Neural-network predictions for possibly hypothetical materials

When Zn4MnSe5 (space group I-4) is calculated with ML-r2SCAN+rVV10, the E_coh is 3.16 eV per atom.

When Sc4Cr5MoO24 (space group P1) is calculated with ML-r2SCAN+rVV10, the E_coh is 5.67 eV per atom.

We ran ML-r2SCAN on triclinic SrAgS₂O₈ (space group P-1) and found that its E_coh is 4.52 eV per atom.

We ran ML-r2SCAN on monoclinic Ag₃Zn₂O₆As (space group Cm) and found that its E_coh is 3.63 eV per atom.

We ran ML-r2SCAN on monoclinic Ga₃Ag₂Gd₂ (space group C2/m) and found that its E_coh is 3.63 eV per atom.

When LaNpO4(OH)2 (space group P-1) is calculated with ML-r2SCAN, the E_coh is 5.49 eV per atom.

We ran ML-r2SCAN on tetragonal Ni₁₄FeHf (space group P4/mmm) and found that its E_coh is 4.85 eV per atom.

When monoclinic AuCa₂I₃ (space group P2₁/m) is calculated with ML-r2SCAN+rVV10, the E_coh is 3.51 eV per atom.